# A fitted model's guesses for materials that may not exist (not calculations)

Calculations on Sr2InZrO6 (#14) with ML-r2SCAN yield an elastic tensor component C13 of 98 GPa.